Surrogate-model predictions

ML-predicted HSE06 run on alpha-quartz SiO2 (space group P3221), Mg on Si's site next to interstitial Cr finished: binding energy Eb for (Mg(Si)–Cr(i))⁺¹ formed from Mg(Si)⁻¹ + Cr(i)⁺² (isolated defects minus complex) = 4.29 eV